ML-r2SCAN with spin–orbit coupling gives Ag₃CaRbBr₃F₃ (P3₂) a valence spin splitting of 7.43 meV.
ML-r2SCAN with spin–orbit coupling predicts that TlBrO₄ (Pnma) has a valence spin splitting of 0.00 meV.
ML-r2SCAN with spin–orbit coupling predicts that Rb2BeSi4O10 (P21/c) has a valence spin splitting of 0.00 meV.
ML-r2SCAN with spin–orbit coupling gives Al₄B₆O₁₅ (Cmce) a valence spin splitting of 0.00 meV.
ML-r2SCAN with spin–orbit coupling predicts that NdBiAl₂O₆ (neodymium bismuth aluminum oxide) (Imm2) has a valence spin splitting of 13.96 meV.
ML-r2SCAN with spin–orbit coupling predicts that Mn₂Zn₄Sr₂As₂Te₅ (I4̄m2) has a valence spin splitting of 0.12 meV.
ML-r2SCAN with spin–orbit coupling predicts that C₁₆H₁₂ClMnN₂O₃S (P1̄) has a valence spin splitting of 0.00 meV.
ML-r2SCAN with spin–orbit coupling predicts that ordered MgTe₀.₈S₀.₂ (R3m) has a valence spin splitting of 0.02 meV.
ML-r2SCAN with spin–orbit coupling predicts that LaAgCr₂O₈ (P1̄) has a valence spin splitting of 0.00 meV.
ML-r2SCAN with spin–orbit coupling gives Y₃InSe₆ (yttrium indium selenide) (Cmc2₁) a valence spin splitting of 0.04 meV.
ML-r2SCAN with spin–orbit coupling predicts that HfGeS6 (P1) has a valence spin splitting of 1.80 meV.
ML-r2SCAN with spin–orbit coupling predicts that HgLi₂SI₂ (Cmc2₁) has a valence spin splitting of 7.32 meV.
ML-r2SCAN with spin–orbit coupling gives AlGd₂BaGeF₇ (P1̄) a valence spin splitting of 0.00 meV.
ML-r2SCAN with spin–orbit coupling gives Na2CaCeF8 (I-4m2) a valence spin splitting of 0.02 meV.
ML-r2SCAN with spin–orbit coupling predicts that Na₂TiTe₃ (sodium titanium telluride) (C2/m) has a valence spin splitting of 0.00 meV.
ML-r2SCAN with spin–orbit coupling gives K₂SnMoSe₁₁ (potassium tin molybdenum selenide) (R32) a valence spin splitting of 16.71 meV.